Estimates, from a fitted model

Columns: ML-estimated volume per atom [Å³/atom]; ML-estimated ΔH_f [eV/atom]; ML-estimated thermal conductivity [W/(m K)]; ML-estimated fusion temperature [K]
Ho0.04Hf0.96 [P6_3/mmc] | 22.7 -0.07 20.2 2300
Tb2TiGe2 | 21.3 -0.88 4.19 2009
GeH8AuN2Cl9 | 17.02 -0.64 0.84 350
Nb3Ta4 | 18.05 -0.05 48.6 2855
NiTi(BO3)2 | 8.98 -2.57 7.4 1582
PdMn1.84Ca0.16P2O8 | 12.30 -2.24 3.33 1305
Gd4BeO7 | 13.28 -3.66 2.42 2368
Na6FePt3F21 | 13.12 -2.29 1.77 804
K3BSb | 35.1 -0.33 1.33 919
Hf2ErPt3 | 18.85 -1.10 11.3 2351
MgAl1.02Ga0.98O4 | 9.76 -3.01 9.1 2131
KCaP | 30.1 -0.97 2.80 1387
MnTl3NCl5O5 [Pna2_1] | 21.3 -0.99 0.70 582
Li2InPd | 15.96 -0.51 80 1096
CaY2CuO5 | 12.94 -3.10 3.03 2168
Pb5Sn | 30.1 -0.03 22.5 529
NaYbNiMoO6 [P21] | 11.50 -2.41 2.73 1619
RbNa3Y2Te5 | 33.9 -1.39 0.98 1300
RbMo2CoO8 | 16.90 -1.93 2.22 1235
Rb3Er5SeO8 | 17.74 -3.23 1.92 1992
MnPSbO6 | 11.65 -2.11 4.73 1335
Fe14MnSi | 11.99 -0.06 17.4 1500
Cu4Ti4Ca4C4ClO28 | 11.94 -2.23 2.03 1299
K2Tb2As2Se9 | 28.1 -1.08 0.84 990